Source of all values: a machine-learned model estimating the named method's output, not calculations or measurements. Some random noise has been added.

Based on ML-estimated HSE, the association energy (> 0 is attractive) for neutral defects for Mg on Ga's site next to Si on As's site in zinc-blende GaAs (F-43m) is estimated at about -0.1 eV.
For the complex binding energy (neutral pair from neutral constituents, isolated defects minus complex) of the Al_{i}–Sc_{Si} complex in quartz (SiO2) (No. 154), ML-estimated HSE yields about 8.20 eV.
We report the ML-estimated HSE binding energy (positive if they attract) (between neutral defects) for sodium at an interstitial site next to phosphorus at the boron position (Na$_{i}$–P$_{B}$) in cubic BAs as 0.85 eV.
System: the Wᵢ-Pd_{Ga} associate in beta-Ga₂O₃; functional: ML-estimated HSE; pair binding energy for neutral defects (positive means attraction): 4.26 eV.
In the case of a Cr_i-P_N pair in β-Si3N4 (P63/m), the binding energy (positive if they attract) (between neutral defects) from ML-estimated HSE is 1.5 eV.
Entry for Br on O's site next to interstitial C in rutile GeO2 (P42/mnm): ML-estimated HSE binding energy (positive if they attract) (between neutral defects) = -0.20 eV.
Result for the Co-F pair (Co(Cu)–F(i)) in Cu2 O1 (Pn-3m, No. 224), ML-estimated HSE level, association energy for neutral pair from neutral constituents (energy released on pairing): 2.5 eV.
As for the Mg–C complex (MgSn–CO) in rutile tin dioxide, the binding energy (positive if they attract) (between neutral defects) with ML-estimated HSE comes out at 2.9 eV.
